Machine-learning estimates, not calculations

| compound | symmetry | system | functional | remark | depth of the +2/0 level below the CBM [eV] |
|---|---|---|---|---|---|
| ZnTe | F-43m | Y_Zn-Y_Zn pair | ML-HSE06 | shallow levels aren't counted | 0.45 |